Output of a DFT surrogate for known or invented materials.

Ag(100) contact to 1L GeS by ML-r²SCAN+rVV10 with HSE06 band edges (remark: this method failed a lab check) → Schottky barrier to the conduction band 0.78 eV
Ti(10-10) contact to 1L ZrSe2 by ML-r²SCAN+rVV10 with HSE06 band edges (remark: this method failed a lab check) → Schottky barrier to the conduction band 0.48 eV
NbN(100) contact to 1L MoSe2 by ML-r²SCAN+rVV10 with HSE06 band edges (remark: this method failed a lab check) → Schottky barrier to the conduction band 0.33 eV
Co(10-10) contact to 1L MoSi2N4 by ML-r²SCAN+rVV10 with HSE06 band edges (remark: this method failed a lab check) → Schottky barrier to the conduction band 0.05 eV